These calculated values have been blurred a little, so none is exact

Compound; Symmetry; System; Method; Remark; Result
baddeleyite (ZrO2); -; Ge–Ga complex (Ge_Zr–Ga_Zr); approximate HSE06; the host may rearrange around Ga_Zr–Ge_Zr(+1); pairing energy for (Ga_Zr–Ge_Zr)⁺¹ from Ga_Zr⁰ + Ge_Zr⁺¹ (energy cost of separating the pair) 0.6 eV
m-HfO2; -; F–Si complex (F_i–Si_Hf); approximate HSE06; "the host may rearrange around Si_Hf–F_i(0); Si_Hf–F_i can rearrange into a lower defect"; (0/-1) defect level above the top of the valence band 1.44 eV
4H-SiC; No. 186; F in an interstitial position adjacent to a vanadium-on-Si substitution; approximate HSE06; -; (+2/+1) defect level above the top of the valence band 1.3 eV
alpha-Al2O3; R-3c; La on Al's site next to Ti on Al's site; approximate HSE06; -; pairing energy for (La_Al–Ti_Al)⁺³ from La_Al⁺² + Ti_Al⁺¹ (energy cost of separating the pair) -0.04 eV
HfZrO4; No. 7; Y–N complex (Y_Hf–N_O), an ordered alloy; approximate HSE06; "the host may rearrange around N_O–Y_Hf(+6); N_O–Y_Hf(+6) may not be converged; the host may rearrange around N_O–Y_Hf(+4); N_O–Y_Hf(+4) may not be converged"; (+6/+4) defect level above the top of the valence band 0.97 eV
Si; -; N–As complex (N_i–As_Si); approximate HSE06; -; pairing energy for neutral pair from neutral constituents (energy cost of separating the pair) 1.03 eV
AlN; -; vacancy–Y complex (V_N–Y_Al); approximate HSE06; -; pairing energy for (Y_Al–V_N)⁻¹ from Y_Al⁰ + V_N⁻¹ (energy cost of separating the pair) 1.8 eV
beta-Ga2O3; No. 12; H–Ti complex (H_i–Ti_Ga); approximate HSE06; -; pairing energy for (Ti_Ga–H_i)⁺² from Ti_Ga⁺¹ + H_i⁺¹ (energy cost of separating the pair) 0.45 eV
MgO; -; H–H complex (H_i–H_i); approximate HSE06; -; (+2/0) defect level above the top of the valence band 2.94 eV
zinc-blende GaAs; F-43m; Be on Ga's site next to a vacancy of Ga; approximate HSE06; Be_Ga–v_Ga can rearrange into a lower defect; (-1/-2) defect level above the top of the valence band 0.02 eV
CaF2; No. 225; Y–Y complex (Y_Ca–Y_Ca); approximate HSE06; "the host may rearrange around Y_Ca–Y_Ca(0); the host may rearrange around Y_Ca(-1)"; pairing energy for (Y_Ca–Y_Ca)⁰ from Y_Ca⁻¹ + Y_Ca⁺¹ (energy cost of separating the pair) 0.86 eV
beta-Si3N4; -; Ti–P complex (Ti_Si–P_Si); approximate HSE06; -; (+1/0) defect level above the top of the valence band 2.84 eV